{"formula": "GeO2", "sg": "P42/mnm", "case": "fluorine-on-oxygen substitution (F_{O})", "xc": "ML-DFT-HSE06", "remark": "further charges may be stable", "trap level E_t − E_v (+/0) [eV]": 3.8}